Surrogate-model predictions

According to surrogate r2SCAN+rVV10, a film of V(100) (Im$\bar{3}$m) on AlTi$_4$N$_3$(0001) (P6$_3$/mmc) has a work of separation W$_{sep}$ of 4.11 J/m^2. According to surrogate r2SCAN+rVV10, a film of Si$_3$Ge(110) (P$\bar{4}$m2) [diamond structure (100)] on KZnF$_3$(100) (Pm$\bar{3}$m) has a work of separation W$_{sep}$ of 1.12 J/m^2. According to surrogate r2SCAN+rVV10, a film of Ni(111) (Fm$\bar{3}$m) on MoP(10$\bar{1}$0) (P$\bar{6}$m2) has a work of separation W$_{sep}$ of 4.19 J/m^2. According to surrogate r2SCAN+rVV10, a film of Nb$_3$Te(100) (Pm$\bar{3}$n) on LaAlO$_3$(01$\bar{1}$2) (R$\bar{3}$c) (remark: this method failed a lab check: work of separation) has a work of separation W$_{sep}$ of 2.28 J/m^2.